{"formula": "C2/c SrGeO3(10-1) on P63cm YInO3(10-10)", "xc": "ML-r²SCAN+rVV10", "remark": "this method failed a lab check", "work of separation [J/m²]": 1.2}